Machine-learning estimates for known or invented materials

Task: estimate the ML-r2SCAN result for SnZr$_2$Al$_2$ (space group P4/mbm).
Answer: absorptive part ε$_2$ of the complex permittivity for 633 nm light 21.2